Machine-learning estimates, not calculations

With ML-predicted r²SCAN+rVV10, we obtain for Pm-3m TbHg(110) on Pm-3m YZn(100) a work of interfacial separation of 2.38 J/m².
With ML-predicted r²SCAN+rVV10, we obtain for Zr2InN(0001) covered by CoB(110) a work of interfacial separation of 5.4 J/m².
With ML-predicted r²SCAN+rVV10, we obtain for ScPd3(110) covered by LaRh2(110) a work of interfacial separation of 3.86 J/m².
With ML-predicted r²SCAN+rVV10, we obtain for ZnSe(110) covered by SrY2O4(001) a work of interfacial separation of 0.66 J/m².
Calculations on KH(100) covered by TiSi2(001) (Fddd) with ML-predicted r²SCAN+rVV10 (remark: this method failed a lab check: work of separation) yield a work of interfacial separation of 0.94 J/m².
Calculations on V3Ge(110) covered by Pd(100) with ML-predicted r²SCAN+rVV10 yield a work of interfacial separation of 5.28 J/m².
With ML-predicted r²SCAN+rVV10, we obtain for an Au(001) coating on PtCoO2(11−20) (remark: this method has passed no lab check, and failed one on pairs that react) a work of separation (WoS) of 1.88 J/m².
With ML-predicted r²SCAN+rVV10, we obtain for YAlO3(110) covered by K2S(111) a work of interfacial separation of 1.11 J/m².
With ML-predicted r²SCAN+rVV10, we obtain for InGaO3(11-20) covered by RuAl(110) (remark: this method failed a lab check: work of separation) a work of interfacial separation of 1.98 J/m².
With ML-predicted r²SCAN+rVV10, we obtain for Ag2F(10-10) covered by RuO2(100) a work of interfacial separation of 1.25 J/m².
Calculations on TaRu(101) covered by Nb5Te4(110) with ML-predicted r²SCAN+rVV10 yield a work of interfacial separation of 2.14 J/m².
Calculations on Ni3B(010) covered by LaCu2(0001) with ML-predicted r²SCAN+rVV10 yield a work of interfacial separation of 3.86 J/m².